Estimates for ideal, clean interfaces

ML-r2SCAN+rVV10 gives Ti5Te4(110) deposited on TbZn(100) a work of separation of 1.88 J/m2.
ML-r2SCAN+rVV10 predicts that Os(0001)/Al-terminated Ti2AlC(0001) (remark: this method has passed no lab check, and failed one on pairs that react) has a work of separation of 4.46 J/m2.